crystal & theory & remark & ΔE$_f$ [eV/atom] \\
\hline
amorphous Te$_{0.78}$Y$_{0.22}$ & ML-r²SCAN+rVV10 & a learned potential made the glass & -0.49 \\
amorphous Ti$_{0.6}$Ge$_{0.23}$La$_{0.17}$O$_{1.92}$ & ML-r²SCAN+rVV10 & a learned potential made the glass & -3.04 \\
amorphous Ta87C13 oxide & ML-r²SCAN+rVV10 & a learned potential made the glass & -2.92 \\
amorphous Hf$_{0.56}$Si$_{0.25}$Nb$_{0.19}$O$_{2.1}$ & ML-r²SCAN+rVV10 & a learned potential made the glass & -3.33 \\
amorphous Si87Al8La5 oxide & ML-r²SCAN+rVV10 & a learned potential made the glass & -3.03 \\
amorphous silicon hafnium aluminum oxynitride (Si$_{0.39}$Hf$_{0.37}$Al$_{0.24}$O$_{0.752}$N$_{0.752}$) & ML-r²SCAN+rVV10 & a learned potential made the glass & -2.28 \\
amorphous In63Si29Ga8 oxide & ML-r²SCAN+rVV10 & a learned potential made the glass & -2.17 \\
amorphous Se$_{0.46}$As$_{0.35}$Sb$_{0.19}$ & ML-r²SCAN+rVV10 & a learned potential made the glass & -0.05 \\
amorphous Fe$_{0.66}$Ni$_{0.25}$Ti$_{0.09}$ & ML-DFT (r2SCAN) & a learned potential made the glass & 0.03 \\
amorphous aluminum zirconium oxynitride (Al$_{0.94}$Zr$_{0.06}$O$_{0.612}$N$_{0.612}$) & ML-r²SCAN+rVV10 & a learned potential made the glass & -2.25 \\
amorphous In$_{0.5}$Zn$_{0.3}$Hf$_{0.16}$Ga$_{0.04}$O$_{1.43}$ & ML-r²SCAN+rVV10 & a learned potential made the glass & -2.10 \\
amorphous S$_{0.72}$Se$_{0.25}$As$_{0.03}$ & ML-r²SCAN+rVV10 & a learned potential made the glass & 0.08 \\
amorphous Si84Ti13Na3 oxide & ML-r²SCAN+rVV10 & a learned potential made the glass & -3.00 \\
amorphous Al61La26Y13 oxide & ML-r²SCAN+rVV10 & a learned potential made the glass & -3.47 \\
amorphous Se$_{0.89}$Te$_{0.08}$As$_{0.03}$ & ML-r²SCAN+rVV10 & a learned potential made the glass & 0.10 \\
amorphous Hf5Sb92Se3 & ML-r²SCAN+rVV10 & a learned potential made the glass & 0.06 \\
amorphous Zn71Cr23Sn6 oxide & ML-r²SCAN+rVV10 & a learned potential made the glass & -1.85 \\
amorphous SiBNH (atomic ratio Si:B:N:H = 30:8:10:52, density 1.886 g/cm³) & ML-r²SCAN+rVV10 & a learned potential made the glass & -0.10 \\
amorphous Zn$_{0.74}$Sb$_{0.23}$Ge$_{0.03}$ & ML-r²SCAN+rVV10 & a learned potential made the glass & 0.13 \\
amorphous Ag$_{0.79}$As$_{0.21}$ & ML-r²SCAN+rVV10 & a learned potential made the glass & 0.14 \\
amorphous Hf$_{0.73}$Ti$_{0.16}$Sc$_{0.11}$O$_{1.94}$ & ML-r²SCAN+rVV10 & a learned potential made the glass & -3.68 \\
amorphous Si$_{0.54}$La$_{0.23}$K$_{0.23}$O$_{1.54}$ & ML-r²SCAN+rVV10 & a learned potential made the glass & -3.12 \\
amorphous Ta61Sr19Au13Si7 oxide & ML-r²SCAN+rVV10 & a learned potential made the glass & -2.94 \\
amorphous B$_{0.49}$Ti$_{0.27}$Si$_{0.24}$O$_{1.75}$ & ML-r²SCAN+rVV10 & a learned potential made the glass & -2.82 \\
amorphous HfZrSiO$_x$ (Hf:Zr:Si = 90:5:5) & ML-r²SCAN+rVV10 & a learned potential made the glass & -3.70 \\
amorphous As49P6La45 & ML-r²SCAN+rVV10 & a learned potential made the glass & -1.31 \\
amorphous Se$_{0.58}$Lu$_{0.21}$As$_{0.12}$Si$_{0.09}$ & ML-r²SCAN+rVV10 & a learned potential made the glass & -0.93 \\
amorphous Si$_{0.78}$Al$_{0.17}$Mg$_{0.05}$O$_x$ & ML-r²SCAN+rVV10 & a learned potential made the glass & -2.99 \\
amorphous CH (atomic ratio C:H = 72:28, density 1.898 g/cm³) & ML-r²SCAN+rVV10 & a learned potential made the glass & 0.27 \\
amorphous Hf$_{0.8}$Ga$_{0.1}$Ge$_{0.08}$K$_{0.02}$O$_x$ & ML-r²SCAN+rVV10 & a learned potential made the glass & -3.40 \\
amorphous Si$_{0.39}$Ge$_{0.36}$S$_{0.25}$ & ML-r²SCAN+rVV10 & a learned potential made the glass & -0.06 \\
amorphous Ba$_{0.51}$Si$_{0.33}$Ge$_{0.16}$O$_{1.49}$ & ML-r²SCAN+rVV10 & a learned potential made the glass & -2.96 \\